## (02-21) rhombohedral Ga3 N1 O3 surface [R-3m, rhombohedral]
ML-r²SCAN+rVV10 results
surface formation energy: 1.98 J/m^2

## CaHf2Sc3Al10 [Cmmm], (021) surface
ML-DFT (r2SCAN) results
surface formation energy: 1.46 J/m^2

## (010) orthorhombic Cu9 Hf2 Nb1 Si3 Zr3 surface [Imm2, orthorhombic]
ML-DFT (r2SCAN) results
surface formation energy: 2.04 J/m^2

## (100) tetragonal Br20 Ce9 Eu5 La6 O20 surface [P42/mnm, tetragonal]
ML-DFT (r2SCAN) results
surface formation energy: 0.48 J/m^2

## Zr3C2Bi2 [R-3m], (0001) surface
ML-DFT (r2SCAN) results
surface formation energy: 0.06 J/m^2

## (2-1-14) trigonal O6 Sb1 Sr1 Ta1 surface [P-31c, trigonal]
ML-DFT (r2SCAN) results
surface formation energy: 0.91 J/m^2

## (132) tetragonal Cd1 Te5 Zn4 surface [I-4, tetragonal]
ML-r²SCAN+rVV10 results
surface formation energy: 0.44 J/m^2

## (20-1) triclinic Cl5 Nb1 P4 S10 surface [P-1, triclinic]
ML-r²SCAN+rVV10 results
surface formation energy: 0.14 J/m^2